{"compound": "I41md NbP(101)/R-3m Ba3As2O8(0001) stack", "method": "ML-r2SCAN+rVV10", "remark": "this method failed a lab check", "work of separation [J/m²]": 0.65}
{"compound": "I4/mcm RbN3(112)/P-4m2 InGaAs2(100) [zincblende (110)] stack", "method": "ML-r2SCAN+rVV10", "remark": "this method failed a lab check", "work of separation [J/m²]": 0.48}